ZnBeSe$_2$ (I-42d, No. 122), Pd$_\text{Zn}$
functional: ML-DFT-HSE06
remark: further charges may be stable
transition level above valence band (+1/0): 0.22 eV

BaAu$_2$Te$_2$ (Pnma, No. 62), V$_\text{Te}$
functional: ML-DD-RSH-CAM
remark: further charges may be stable
transition level above valence band (+1/0): 0.02 eV

GaAl2P3 (Cc), O on P's site
functional: ML-DFT-HSE06
remark: further charges may be stable
transition level above valence band (+1/0): 1.65 eV

Sc$_3$Au$_3$Sn$_4$ (I-43d, No. 220), Sn$_\text{i}$
functional: ML-r²SCAN+rVV10 with HSE06 band edges
remark: further charges may be stable
transition level above valence band (+1/0): 0.73 eV

K$_2$Rb$_2$Hf$_5$O$_{12}$ (P-3m1, No. 164), Mn$_\text{Hf}$
functional: ML-DFT-HSE06
remark: further charges may be stable
transition level above valence band (+1/0): 0.47 eV

MgZn$_2$Se$_3$ (Imm2, No. 44), Zn$_\text{i}$
functional: ML-r²SCAN+rVV10 with HSE06 band edges
remark: further charges may be stable
transition level above valence band (+1/0): 2.22 eV

Sr$_2$Si (Pnma, No. 62), H$_\text{i}$
functional: ML-r²SCAN with HSE06 band edges
remark: further charges may be stable
transition level above valence band (+1/0): 0.58 eV

enargite-type Cu$_3$PS$_4$, Cr$_\text{Cu}$
functional: ML-DFT-HSE06
remark: further charges may be stable
transition level above valence band (+1/0): 0.77 eV